1. La5Rh2Sb5 (C2/m): ML-r2SCAN solar energy absorption of an opaque layer 53 %
2. orthorhombic Am₁₂K₁₂O₄₁ (Imm2, No. 44): ML-r2SCAN modulus of elasticity 113 GPa
3. tetragonal NiGa₁₀Al₆Nb₂Tb (P4/mmm, No. 123): ML-r2SCAN (remark: 4f moments left out) magnetic energy difference ΔE = E_other − E_FM (lowest-energy other order) -2 meV per magnetic atom
4. MgZrN2 (R-3m), Li on Mg's site, in the growth that favours it most: ML-r2SCAN with HSE06 band edges (remark: further charges may be stable) defect formation energy at the valence band maximum (q = 0) 2.2 eV